Surrogate-model predictions

1. tetragonal Pt3Ge (101) covered by cubic Co2MnGe (100): ML-r²SCAN+rVV10 work of separation 3.9 J/m²
2. Fm-3m PbTe(110) on Pmmm KAuO2(011): ML-r²SCAN+rVV10 work of separation 0.6 J/m²
3. Ta2O5 (111) with a Fe (110) overlayer: ML-r²SCAN+rVV10 (remark: this method failed a lab check: a work of adhesion's change between two substrates) work of separation 1.5 J/m²
4. orthorhombic Ag2SiO3 (010) covered by rhombohedral Al2O3 (01-12): ML-r²SCAN+rVV10 work of separation 1.3 J/m²
5. cubic Al (100) covered by tetragonal Y2BiO2 (001): ML-r²SCAN+rVV10 work of separation 2.2 J/m²
6. trigonal SrMg2Sb2 (0001) covered by tetragonal ZrAl3 (001): ML-r²SCAN+rVV10 (remark: this method failed a lab check: work of separation) work of separation 1.2 J/m²
7. cubic ZrO2 (111) covered by SiC (111)A (F-43m): ML-r²SCAN+rVV10 work of separation 3.1 J/m²
8. hexagonal CuS (0001) covered by cubic Ag (111): ML-r²SCAN+rVV10 work of separation 1.3 J/m²
9. cubic Ir (110) covered by orthorhombic SrRuO3 (010): ML-r²SCAN+rVV10 work of separation 3.8 J/m²
10. hexagonal WSe2 (0001) covered by tetragonal WSi2 (101): ML-r²SCAN+rVV10 (remark: this method failed a lab check: work of separation) work of separation 0.3 J/m²
11. orthorhombic BaI2 (100) covered by cubic Rb3AuO (100): ML-r²SCAN+rVV10 work of separation 0.7 J/m²
12. P63/mmc Be(10-10) on P2/c ScTaO4(11-1): ML-r²SCAN+rVV10 (remark: this method failed a lab check: work of separation) work of separation 1.4 J/m²
13. Pnma ZrPtGe(001) on Fd-3m Ge(100): ML-r²SCAN+rVV10 (remark: this method failed a lab check: work of separation) work of separation 2.7 J/m²
14. cubic ScB12 (100) covered by cubic Rh2P (110): ML-r²SCAN+rVV10 work of separation 3 J/m²
15. rhombohedral PtCoO2 (01-12) covered by hexagonal MoP (10-11): ML-r²SCAN+rVV10 work of separation 2.6 J/m²
16. W-terminated WC (0001) with a Ni (001) overlayer: ML-r²SCAN+rVV10 (remark: this method has passed no lab check, and failed one on pairs that react) work of separation 5.7 J/m²
17. cubic Na2Te (110) covered by hexagonal V2AlC (10-10): ML-r²SCAN+rVV10 (remark: this method failed a lab check: work of separation) work of separation 0.6 J/m²
18. LaB6 (111) with a CoAl (110) overlayer: ML-r²SCAN+rVV10 (remark: this method has passed no lab check, and failed one on pairs that react) work of separation 2.2 J/m²
19. Cmmm BiTi8O7(010) on P-3m1 CaZn2As2(10-11): ML-r²SCAN+rVV10 (remark: this method failed a lab check: work of separation) work of separation 0.8 J/m²
20. orthorhombic PtO2 (100) covered by tetragonal HfSiO4 (101): ML-r²SCAN+rVV10 work of separation 1.7 J/m²
21. orthorhombic Cs2S3 (110) covered by tetragonal SrWO4 (101): ML-r²SCAN+rVV10 work of separation 0.5 J/m²
22. R-3c Ga2O3(10-11) on R-3m MgCN2(01-12): ML-r²SCAN+rVV10 work of separation 1 J/m²
23. hexagonal Nb2AlC (0001) covered by hexagonal Ta2AlC (0001): ML-r²SCAN+rVV10 work of separation 6.4 J/m²
24. orthorhombic TaNi3 (010) covered by tetragonal NbAs (001): ML-r²SCAN+rVV10 work of separation 4.8 J/m²